Estimated by a model fitted to DFT

crystal  symmetry  system  method  remark  result
zinc-blende ZnS  F-43m  F on S's site next to N on S's site  estimated HSE06  shallow levels aren't counted  0/-2 level relative to the VBM 3.14 eV
4H-silicon carbide  -  magnesium substituting for silicon neighboring vanadium substituting for carbon  estimated HSE  shallow levels aren't counted  (2-/1-) double acceptor level above the valence band 3.09 eV
monoclinic ZrO2  -  Ge on the Zr sublattice next to a single Ni interstitial  ML-HSE06  shallow levels aren't counted  transition level above valence band (+3/+2) 0.91 eV
zinc-blende BN  -  S on N's site next to interstitial Be  ML-estimated HSE06  shallow levels aren't counted  +1/-1 thermodynamic level (from VBM) 5.72 eV
m-HfO2  -  N_i interstitial paired with a Ni_i interstitial  ML-predicted HSE06  shallow levels aren't counted  ε(0/-1) − E_V 3.36 eV
sapphire (Al2O3)  -  complex of phosphorus replacing an aluminum atom and a copper interstitial  ML-predicted HSE06  shallow levels aren't counted  (+5/+4) level measured from the valence band maximum 0.02 eV
wurtzite GaN  -  missing nitrogen atom beside the nitrogen vacancy  estimated HSE06  shallow levels aren't counted  ε(+2/+1) above the valence band maximum 2.4 eV
A-type La2O3  -  complex of Ge at a site normally held by La and a single Ni interstitial at nearest-neighbour separation  ML-predicted HSE06  shallow levels aren't counted  ε(+2/+1) − E_V 2.58 eV
wurtzite AlN  -  P in place of one Al atom next to P at a N site  ML-predicted HSE06  shallow levels aren't counted  0/-2 level, VBM-referenced 4.92 eV
bixbyite Y2O3  -  Li on Y's site next to interstitial Cu  ML-predicted HSE06  shallow levels aren't counted  transition level above valence band (0/-1) 3 eV
Hf0.5Zr0.5O2 in hafnia's polar orthorhombic form, with Hf and Zr in alternate (001) planes  -  S_O substitution beside fluorine replacing an oxygen atom  ML-predicted HSE06  shallow levels aren't counted  +5/+3 charge-state transition energy above the VBM 1.38 eV
2H-WSe2  -  single Ca atom replacing W immediately neighbouring a single Mo atom replacing W  surrogate HSE06  shallow levels aren't counted  (-1/-2) level measured from the valence band maximum 0.74 eV
β-Si3N4  -  N vacancy beside Hf in place of one Si atom  ML-estimated HSE06  shallow levels aren't counted  ε(-1/-2) above the valence band maximum 4.34 eV
alpha-quartz SiO2  -  complex of S in place of one O atom and Zn at a Si site  ML-estimated HSE06  shallow levels aren't counted  ε(+1/0) above the valence band maximum 2.26 eV
zinc-blende GaAs  -  O in place of one As atom beside La in place of one Ga atom  ML-predicted HSE06  shallow levels aren't counted  position of the +1/-1 level above the VBM 0.89 eV
zinc-blende SiGe  -  Ga on Ge's site next to H on Ge's site, an ordered alloy  surrogate HSE06  shallow levels aren't counted  -1/-2 charge-state transition energy above the VBM 0.07 eV
wurtzite ZnO  -  complex of Zn at an interstitial site and the Cl_O substitutional defect at nearest-neighbour separation  ML-HSE06  shallow levels aren't counted  +3/+1 level, VBM-referenced 2.31 eV
C  Fd-3m  complex of titanium replacing a carbon atom and an extra, interstitial hydrogen atom  surrogate HSE06  shallow levels aren't counted  location of ε(+1/0) above the valence band edge 2.46 eV
zinc-blende GaSb  F-43m  nearest-neighbor pair of a Cu interstitial and S substituting for Sb  surrogate HSE06  shallow levels aren't counted  +2/0 ionization level above the VBM 0.39 eV
α-SnO  -  F_O-Fe_i complex  surrogate HSE06  shallow levels aren't counted  +3/+2 level relative to the VBM 0.25 eV
β-Ga2O3  C2/m  As on Ga's site next to Mg on Ga's site  ML-HSE06  shallow levels aren't counted  +1/-1 ionization level above the VBM 3.33 eV
rhombohedral perovskite LaAlO3  -  N substituting for O and one Ca atom in place of a host La atom side by side  ML-HSE06  shallow levels aren't counted  ε(+3/+2) above the valence band maximum 0.7 eV
bulk 2H-MoS2  -  nearest-neighbour configuration of substitutional Re on the Mo site and one K atom in place of a host Mo atom  ML-estimated HSE06  shallow levels aren't counted  (0/-1) level measured from the valence band maximum 0.41 eV
cubic Sc2O3  Ia-3  nearest-neighbour pair of Te at a site normally held by O and Te at a site normally held by O  surrogate HSE06  shallow levels aren't counted  ε(+2/0) − E_V 2.37 eV